Machine-learning estimates for real and hypothetical materials (not calculations):

ML-r²SCAN run on barium niobium silver sulfide (Ba6Nb3AgS11) [P4/mnc] finished: unscreened plasma frequency = 1.5 eV
ML-r²SCAN run on Ga3Mg3In8 [Immm] finished: unscreened plasma frequency = 6.5 eV
ML-r²SCAN run on Au8IrSnIn4Zr [P-3m1] finished: unscreened plasma frequency = 4.7 eV
ML-r²SCAN run on Hf-Co-Ru-In compound Hf3CoRu2In3 [P-62m] finished: unscreened plasma frequency = 2.8 eV
ML-r2SCAN+rVV10 run on Hg2AgTlTe2S2 [Pmmm] finished: unscreened plasma frequency = 0.8 eV
ML-r²SCAN run on Ca-La-Mg-Ga compound Ca2La4MgGa3 [P-4m2] finished: unscreened plasma frequency = 1.8 eV
ML-r²SCAN run on niobium tin germanide (Nb10Sn3Ge3) [Fmm2] finished: unscreened plasma frequency = 2.6 eV
ML-r2SCAN+rVV10 run on Sr-Pd-Mg compound Sr8PdMg2 [C2/m] finished: unscreened plasma frequency = 2.1 eV